Predictions of a model fitted to DFT (not first-principles results):

ML-r2SCAN+rVV10 gives amorphous Sb14As12Ge11Se63 (remark: a learned potential made the glass) a tensile modulus of 16 GPa. ML-r2SCAN+rVV10 predicts that glassy S56Ga35Sb9 (remark: a learned potential made the glass) has a tensile modulus of 40 GPa. ML-r2SCAN+rVV10 predicts that glassy SiO2-Al2O3-TiO2 (18.8 mol% TiO2 and 17.6 mol% Al2O3, balance SiO2) (remark: a learned potential made the glass) has a tensile modulus of 80 GPa. ML-r2SCAN+rVV10 gives glassy SiO2-La2O3-ZrO2 (18.7 mol% ZrO2 and 17 mol% La2O3, balance SiO2) (remark: a learned potential made the glass) a tensile modulus of 79 GPa. ML-r2SCAN+rVV10 predicts that glassy Al0.84B0.1Mg0.06OxNy (N/(N+O) = 0.67) (remark: a learned potential made the glass) has a tensile modulus of 202 GPa. ML-r2SCAN+rVV10 gives amorphous Si74La21Al5 oxynitride with 50% N (remark: a learned potential made the glass) a tensile modulus of 128 GPa. ML-r2SCAN+rVV10 predicts that glassy Al2O3/MgO-doped SiO2 (3.1 mol% Al2O3 and 3.1 mol% MgO) (remark: a learned potential made the glass) has a tensile modulus of 71 GPa. ML-r2SCAN+rVV10 gives amorphous Bi50La28Si22 oxide (remark: a learned potential made the glass) a tensile modulus of 55 GPa. ML-r2SCAN gives melt-quenched amorphous Fe46Co24B22Mo8 (remark: a learned potential made the glass; the modulus is about 15% above a fully relaxed glass's) a tensile modulus of 183 GPa. ML-r2SCAN+rVV10 gives glassy Ba44Se26Ni21O9 (density 2.911 g/cm³) (remark: a learned potential made the glass) a tensile modulus of 61 GPa. ML-r2SCAN+rVV10 gives glassy Bi0.91Al0.09O1.5 (remark: a learned potential made the glass) a tensile modulus of 43 GPa. ML-r2SCAN+rVV10 predicts that amorphous Ge40As23Te21Se16 (remark: a learned potential made the glass) has a tensile modulus of 31 GPa. ML-r2SCAN+rVV10 predicts that glassy ZnO-SnO2-In2O3-GeO2 (30.7 mol% SnO2, 10.6 mol% GeO2 and 5.8 mol% In2O3, balance ZnO) (remark: a learned potential made the glass) has a tensile modulus of 106 GPa. ML-r2SCAN+rVV10 predicts that glassy S77Ga23 (remark: a learned potential made the glass) has a tensile modulus of 19 GPa. ML-r2SCAN+rVV10 predicts that glassy ZrO2-SrO (31 mol% SrO, balance ZrO2) (remark: a learned potential made the glass) has a tensile modulus of 101 GPa. ML-r2SCAN+rVV10 gives amorphous Bi47Te22Se31 (remark: a learned potential made the glass) a tensile modulus of 25 GPa. ML-r2SCAN+rVV10 gives amorphous La49Se45Nb6 (remark: a learned potential made the glass) a tensile modulus of 50 GPa. ML-r2SCAN+rVV10 predicts that amorphous Hf82Zn18 oxide (remark: a learned potential made the glass) has a tensile modulus of 142 GPa. ML-r2SCAN gives amorphous Si82Zr4B14 (remark: a learned potential made the glass; the modulus is about 15% above a fully relaxed glass's) a tensile modulus of 103 GPa. ML-r2SCAN+rVV10 gives glassy GeO2-Ta2O5-HfO2 (29.1 mol% HfO2 and 21.2 mol% Ta2O5, balance GeO2) (remark: a learned potential made the glass) a tensile modulus of 81 GPa. ML-r2SCAN+rVV10 predicts that glassy La2O3-SrO-ZrO2-HfO2 (29.9 mol% La2O3, 16.9 mol% ZrO2 and 7.8 mol% HfO2, balance SrO) (remark: a learned potential made the glass) has a tensile modulus of 73 GPa. ML-r2SCAN+rVV10 predicts that glassy Ni61N21Ti18 (density 2.796 g/cm³) (remark: a learned potential made the glass) has a tensile modulus of 214 GPa. ML-r2SCAN+rVV10 gives glassy La2O3/CaO-doped Al2O3 (15.4 mol% La2O3 and 7.7 mol% CaO) (remark: a learned potential made the glass) a tensile modulus of 122 GPa. ML-r2SCAN+rVV10 predicts that glassy HfO2-Nb2O5-MgO-Al2O3 (16.1 mol% Nb2O5, 10.7 mol% MgO and 3 mol% Al2O3, balance HfO2) (remark: a learned potential made the glass) has a tensile modulus of 127 GPa.